a-Hf0.54La0.24Zr0.22O1.88 by ML-r²SCAN with HSE06's shift (remark: a learned potential made the glass; this method failed a lab check) → refractive index (633 nm) 2.095
CNi5Pt4 (P4/mmm, #123) by ML-r²SCAN → minimum unscreened plasma energy over polarizations 3.61 eV